Surrogate-model predictions

With ML-estimated HSE06, we obtain for B on the Zr sublattice and Be substituting for Hf side by side in HfZrO4 (space group Pc) (an ordered alloy) a pair binding energy at total charge +1 of 1.5 eV.

With estimated r2SCAN, we obtain for vacancy-mediated O diffusion in GaAs (space group F-43m) (zinc-blende, on As's site, paired with a vacancy of As, charge +2) a migration barrier of 2.39 eV.